At the ML-r2SCAN with HSE06 band edges level, a chlorine-on-oxygen substitution (ClO) in α-zirconium tungstate (remark: further charges may be stable) shows a (0/+) level relative to the valence band maximum of 3.85 eV.
At the ML-r2SCAN+rVV10 with HSE06 band edges level, Cd(0001) deposited on Si3N4(0001) (α-silicon nitride type) shows a Schottky barrier height for electrons of 3.86 eV.
At the ML-DFT (r2SCAN) level, CaCoRuAs2 [I-4m2] shows a predicted electronic band gap of 0.00 eV.
At the ML-r2SCAN+rVV10 level, Na2CuSb [Cmcm] shows an incompressibility of 30.0 GPa.
At the ML-r2SCAN+rVV10 level, hexagonal Ti2InN(0001) on a rhombohedral Ga2O3(10-11) substrate (remark: this method failed a lab check) shows an ideal work of separation (W_sep) of 3.86 J/m^2.
At the ML-DFT (r2SCAN) level, the (001) surface of SrNi2Zn2 [I4/mmm] shows a WF of 2.13 eV.
At the ML-DFT (r2SCAN) level, V12PdAg3 [Pmmm] shows a predicted electronic band gap of 0.00 eV.
According to ML-r2SCAN and HSE06, TlAlV2O8 [P-1] has an ε(0) of 13.1.
At the ML-r2SCAN+rVV10 level, orthorhombic W2C(010) on a tetragonal MgF2(101) substrate (remark: this method failed a lab check) shows an ideal work of separation (W_sep) of 1.25 J/m^2.
According to ML-r2SCAN+rVV10 with HSE06 band edges, a Ta2Se contact to 1L phosphorene (remark: this method failed a lab check) has a Schottky barrier height for electrons of 0.31 eV.
According to an ML model of the study of a defect (r2SCAN, against HSE06's band edges), In on Hg's site in HgZn3O4 [Pmn21] (remark: further charges may be stable) has a mid-gap defect formation energy in the most favourable chemical-potential limit of -0.73 eV.
According to ML-r2SCAN+rVV10, rhombohedral Ba3As2O8(01-12) on a pyrite-type CuS2(110) substrate (remark: this method failed a lab check) has an ideal work of separation (W_sep) of 0.65 J/m^2.